Surrogate-model predictions

* Pnnm CuSe2(101) on Fm-3m ScB12(111): ML-r²SCAN+rVV10 work of separation per unit area 1.99 J/m2
* β-W(110) on monoclinic TiS3(001): ML-r²SCAN+rVV10 (remark: this method failed a lab check: work of separation) work of separation per unit area 3.77 J/m2
* cubic GaN(110) on rhombohedral Ga2O3(0001): ML-r²SCAN+rVV10 work of separation per unit area 1.83 J/m2
* orthorhombic Rh2S3(100) on cubic BaSnO3(110): ML-r²SCAN+rVV10 work of separation per unit area 1.29 J/m2
* hexagonal BaNiO3(11-20) on cubic BaSe(100): ML-r²SCAN+rVV10 work of separation per unit area 0.79 J/m2
* hexagonal WC(10-10) on cubic Ba2MgWO6(110): ML-r²SCAN+rVV10 (remark: this method failed a lab check: work of separation) work of separation per unit area 1.57 J/m2
* hexagonal VP(10-10) on tetragonal RbAlF4(100): ML-r²SCAN+rVV10 (remark: this method failed a lab check: work of separation) work of separation per unit area 0.24 J/m2
* hexagonal Pt2B(10-10) on fcc Al(110): ML-r²SCAN+rVV10 work of separation per unit area 3.36 J/m2
* orthorhombic PdSe2(001) on cubic SrO(100): ML-r²SCAN+rVV10 work of separation per unit area 0.52 J/m2
* P63/mmc La(0001) on P-3m1 BaMg2P2(0001): ML-r²SCAN+rVV10 (remark: this method failed a lab check: work of separation) work of separation per unit area 1.41 J/m2
* cubic HfN(100) on hexagonal CuScO2(10-10): ML-r²SCAN+rVV10 (remark: this method failed a lab check: work of separation) work of separation per unit area 1.73 J/m2
* cubic NaCl(100) on cubic Na2S(110): ML-r²SCAN+rVV10 work of separation per unit area 0.3 J/m2
* rhombohedral Y2C(0001) on tetragonal CuAl2(110): ML-r²SCAN+rVV10 work of separation per unit area 2.51 J/m2
* P21/c LaVO4(011) on Pbam Ca2SnO4(111): ML-r²SCAN+rVV10 work of separation per unit area 1.18 J/m2
* Pnnm CuSe2(010) on Fm-3m LiF(100): ML-r²SCAN+rVV10 (remark: this method failed a lab check: work of separation) work of separation per unit area 0.21 J/m2
* hexagonal Ti2AlC(0001) on tetragonal K2PdCl4(100): ML-r²SCAN+rVV10 (remark: this method failed a lab check: work of separation) work of separation per unit area 2.74 J/m2